## Ba$_{3}$Sr$_{10}$Sb$_{9}$As in P4/mbm
ML-r²SCAN+rVV10 results
K$_{0}$: 35.1 GPa